Surrogate-model predictions

FeCo(110)/KI(110) stack | estimated r2SCAN+rVV10 (remark: this method failed a lab check: work of separation) | work of separation 0.6 J/m²
ThRh₃(110)/Pd₂Si(101̄0) stack | estimated r2SCAN+rVV10 | work of separation 4.2 J/m²
Hf₂Si(211)/Nd₂O₂Se(0001) stack | estimated r2SCAN+rVV10 (remark: this method failed a lab check: work of separation) | work of separation 1.8 J/m²
NiO(100)/HoNiSb(110) stack | estimated r2SCAN+rVV10 | work of separation 1.3 J/m²